# Predictions of a model fitted to DFT for possibly hypothetical materials

Calculations on GaRh$_{12}$Hf$_{3}$ (space group Pm) with ML-r2SCAN yield an E$_{form}$ of -0.67 eV/atom.